Neural-network predictions for real and hypothetical materials (not first-principles results).

According to ML-r2SCAN+rVV10, amorphous Hf86Al10As4 oxynitride with 9% N (remark: a learned potential made the glass) has a ΔE_f of -3.42 eV/atom. At the ML model of a dielectric-dependent hybrid + SOC level, the β-Al1.5In0.25Ga0.25O3–β-Al1.25In0.25Ga0.5O3 heterointerface on β-Al0.75Ga1.25O3(001) (remark: this method failed a lab check) shows a conduction band offset E_c(β-Al1.25In0.25Ga0.5O3) − E_c(β-Al1.5In0.25Ga0.25O3) of -0.22 eV. According to ML-DFT-r2SCAN, Tm2Pd3Rh in Aea2, no. 41 has an intrinsic resistivity at 300 K of 26.3 μΩ·cm. According to ML-r2SCAN+U, the (021) surface of MnPdPt2O6 in Cmmm has an ionization potential (IP) of 5.89 eV. At the ML-r2SCAN+rVV10 level, amorphous Ta0.36Ti0.35Ca0.21Si0.08O1.97 (remark: a learned potential made the glass) shows a mass density (ρ) of 5.33 g cm⁻³. According to ML-r2SCAN+U, CuAu2F8 in Pmmn, no. 59 has a shear modulus μ of 13.4 GPa. At the ML-r2SCAN+rVV10 with HSE06 band edges level, Pm-3m BaSnO3(100) on P21/c NdCuS2(001) (remark: 4f levels left out) shows a valence band offset E_v(BaSnO3) − E_v(NdCuS2) of -2.32 eV. At the ML-DFT-r2SCAN level, amorphous Ge–Te–Se (50 at.% Ge, 10 at.% Te and 40 at.% Se) (remark: a learned potential made the glass) shows an ε(0) of 22.9. At the ML-DFT-r2SCAN level, KTl2InF6 in I4/m shows a bulk modulus B of 36.1 GPa. According to ML-DFT-r2SCAN, the interface between Pd3Hf and a-HfO2, with 7 O/nm² at the interface (remark: a learned potential made the glass; this method failed a lab check) has an effective work function (EWF) of 4.98 eV. According to ML-r2SCAN+rVV10, Fm-3m ScSb(100) on P63/mmc Tc(0001) (remark: this method failed a lab check) has a work of separation per unit area of 2.59 J/m². According to ML-DFT-HSE06, SrAl2Se4 in P2_1/c, no. 14 has a high-frequency relative permittivity of 5.03. According to ML-r2SCAN with HSE06 band edges, PdCu3 deposited on AlGaN2(0001) (remark: this method failed a lab check) has an n-SBH of 1.97 eV. According to ML-DFT-r2SCAN, Sc2WRu3 in P6_3, no. 173 has a predicted E_gap of 0.00 eV. At the ML-r2SCAN+rVV10 with HSE06 band edges level, a ZrSiO4(100)/CsPbCl3(100) heterostructure shows a valence band offset E_v(ZrSiO4) − E_v(CsPbCl3) of -3.04 eV. At the ML model of a dielectric-dependent hybrid + SOC level, the NaTaO3–Ag0.5K0.5TaO3 heterointerface on SrTiO3(001) (remark: this method failed a lab check) shows a conduction band offset E_c(K0.5Ag0.5TaO3) − E_c(NaTaO3) of -0.35 eV. At the ML-DFT-HSE06 level, Cs2NaYCl6 in P2_1/c, no. 14 shows a predicted E_gap of 6.71 eV. At the ML-DFT-r2SCAN level, Fe2Rh2H in Cmce, no. 64 shows an unscreened plasma frequency of 4.08 eV. At the ML-DFT-r2SCAN level, BaY2FeS5 in Cmc2_1, no. 36 (evaluated at temperature T = 300 K) shows a phonon thermal conductivity of the isotopically pure crystal of 1.73 W/mK. At the ML-DFT-r2SCAN level, the Au host with Cd solute at T = 400 K shows a free energy of grain boundary segregation of -0.25 eV. According to ML-r2SCAN+rVV10 with HSE06 band edges, FePd(100) on rhombohedral LaAlO3(10-14) (remark: this method failed a lab check) has an n-SBH of 1.27 eV. At the ML-DFT-HSE06 level, F on Se's site in La4N2Se3 in C2/c (remark: further charges may be stable) shows a (0/+) donor level above the valence band of 2.40 eV. According to ML-DFT-r2SCAN, pyrochlore La2Zr2O7 (remark: without LO-TO splitting) has a maximum zone-center phonon frequency (no LO-TO splitting) of 735 cm⁻¹. At the ML-r2SCAN+rVV10 level, Mn6Zn2Te3PPdPt3 (110) in I4/mmm, no. 139 shows a WF of 4.37 eV. According to ML-DFT-r2SCAN, crystalline Pd3Ni on amorphous Al2O3 with 4.5 O/nm² between them (remark: a learned potential made the glass; this method failed a lab check) has an effective work function (EWF) of 6.09 eV. At the ML-r2SCAN+rVV10 level, a RuO2(110) contact to WSi2N4 monolayer shows a work of adhesion W_adh for rigid separation of 0.41 J/m². According to ML-r2SCAN with HSE06 band edges, a fluorine-for-oxygen substitution (F_O) in LiSrBO3 in P2_1/c, no. 14 (remark: further charges may be stable) has a (0/+) donor level above the valence band of 4.64 eV. According to ML-r2SCAN with HSE06 band edges, a vacant selenium site (Va_Se) in Cu2CdGeSe4 in Pmn2_1, no. 31 (at the defect's most favorable μ limit) (remark: further charges may be stable) has a defect formation energy at mid-gap of 1.54 eV. At the ML-r2SCAN, quasi-harmonic to first order level, Ta3OsB4 in Pmmm, no. 47 shows a mean linear thermal expansion coefficient at 300 K from r2SCAN of 5.3 10⁻⁶/K. At the ML-DFT-r2SCAN level, ordered W0.25Mo0.75O2 in C2/m, no. 12 shows a bulk modulus B of 233 GPa. According to ML-DFT-r2SCAN, ordered Ba0.5Ca0.5Si3Bi4O13 in P6_3, no. 173 (temperature: 300) has a mean κ_lat at 300 K with no phonon–isotope scattering (r2SCAN phonon BTE) of 1.01 W/mK. At the ML-DFT-r2SCAN level, the interface between Lu3Ir and a-ZrO2 (remark: a learned potential made the glass; this method failed a lab check) shows an effective work function (EWF) of 3.56 eV.